amorphous Ge26Te19Se55 by ML-r2SCAN+D3 (remark: a learned potential made the glass) → formation energy -0.11 eV/atom
amorphous Si0.55Ga0.45O1.226N0.366 by ML-r2SCAN (remark: a learned potential made the glass) → formation energy -2.21 eV/atom
amorphous Ga12Sb16Te52Se20 by ML-r2SCAN+D3 (remark: a learned potential made the glass) → formation energy -0.13 eV/atom
amorphous Ge28Si15Te11Se46 by ML-r2SCAN+D3 (remark: a learned potential made the glass) → formation energy -0.18 eV/atom